Learned estimates of DFT results for materials that may not exist (not calculations).

Calculations on Sc2AgSe(0001) [P6_3/mmc] with ML-r²SCAN yield a surface energy γ of 1.02 J/m^2.
With ML-r²SCAN, we obtain for Rh4SiC4(101) [Pnnm] a surface energy γ of 1.48 J/m^2.